Estimated by a model fitted to DFT

crystal	functional	remark	result
Pbam Ru5Si3(110) on I4/m Zr5Te4(100)	ML-estimated r2SCAN+rVV10	-	work of separation per unit area 2.84 J m⁻²
I-42m Cu2CdSnTe4(001) deposited on I-42m Cu2ZnSiTe4(001)	ML-estimated r2SCAN+rVV10	-	work of separation per unit area 0.63 J m⁻²
P-62m TaN(10-10) deposited on Immm Li2PdO2(011)	ML-estimated r2SCAN+rVV10	this method failed a lab check: work of separation	work of separation per unit area 3.14 J m⁻²
I4/mmm In(110) deposited on P-1 CaGe2O5(100)	ML-estimated r2SCAN+rVV10	this method failed a lab check: work of separation	work of separation per unit area 1.1 J m⁻²
P6/mmm HfB2(11-20) on P63/mmc Tm(10-11)	ML-estimated r2SCAN+rVV10	-	work of separation per unit area 3.91 J m⁻²
Im-3m Cr(111) on P-3m1 Ni2In3(0001)	ML-estimated r2SCAN+rVV10	-	work of separation per unit area 3.56 J m⁻²
Pb(111) deposited on VB(101)	ML-estimated r2SCAN+rVV10	this method has passed no lab check, and failed one on pairs that react	interface separation energy 1.87 J m⁻²
Sn(100) deposited on baddeleyite-type ZrO2(111)	ML-estimated r2SCAN+rVV10	this method failed a lab check: a work of adhesion's change between two substrates	interface separation energy 0.46 J m⁻²
Pnma NiGe(001) deposited on Pmc21 AlGaN2(100) [wurtzite (11-20)]	ML-estimated r2SCAN+rVV10	this method failed a lab check: work of separation	work of separation per unit area 1.98 J m⁻²
P63/mmc La(0001) deposited on P63/mmc C(0001)	ML-estimated r2SCAN+rVV10	-	work of separation per unit area 0.91 J m⁻²
Fm-3m ScSe(100) deposited on Cmcm HfSi2(010)	ML-estimated r2SCAN+rVV10	-	work of separation per unit area 1.88 J m⁻²
Fm-3m Au(110) deposited on Pbam Bi2Al4O9(100)	ML-estimated r2SCAN+rVV10	this method failed a lab check: work of separation	work of separation per unit area 0.73 J m⁻²
Fm-3m RbCl(100) deposited on P41212 TeO2(100)	ML-estimated r2SCAN+rVV10	-	work of separation per unit area 0.35 J m⁻²
Pm-3m PdCu3(111) deposited on Fm-3m Ni(100)	ML-estimated r2SCAN+rVV10	-	work of separation per unit area 3.81 J m⁻²
I4/mmm NbPd3(101) deposited on Pm-3n V3Sn(110)	ML-estimated r2SCAN+rVV10	-	work of separation per unit area 5.53 J m⁻²
I4/mmm Pt2Si(100) deposited on P4/mmm MnGa(001)	ML-estimated r2SCAN+rVV10	-	work of separation per unit area 3.66 J m⁻²
Fd-3m PrPt2(111) on P63/mmc MoSe2(0001)	ML-estimated r2SCAN+rVV10	this method failed a lab check: work of separation	work of separation per unit area 1.23 J m⁻²
I222 Ag2BaSnS4(001) deposited on F-43m InSb(110)	ML-estimated r2SCAN+rVV10	-	work of separation per unit area 0.34 J m⁻²
Pm-3m TiRu(110) deposited on Pm-3m ErMg(111)	ML-estimated r2SCAN+rVV10	-	work of separation per unit area 3.09 J m⁻²
P6322 Ni3N(11-21) deposited on R-3m TlBiS2(0001)	ML-estimated r2SCAN+rVV10	this method failed a lab check: work of separation	work of separation per unit area 0.87 J m⁻²
Fd-3m MgCu2(100) on Pm-3m FeNi3(100)	ML-estimated r2SCAN+rVV10	-	work of separation per unit area 3.69 J m⁻²
I4/mcm Ta2Si(101) on Imma NiFe2O4(100) [spinel (110)]	ML-estimated r2SCAN+rVV10	this method failed a lab check: work of separation	work of separation per unit area 2.9 J m⁻²
Pm-3m TbHg(110) on P63/mcm Ta5N6(0001)	ML-estimated r2SCAN+rVV10	-	work of separation per unit area 2.75 J m⁻²
Im-3m K(100) deposited on Pnma IrSi(011)	ML-estimated r2SCAN+rVV10	-	work of separation per unit area 1.37 J m⁻²